Formula	Space group	Method	Least unscreened plasma energy over polarisations [eV]
SnPdSi2	Pnma, No. 62	ML-DFT (r2SCAN)	2.7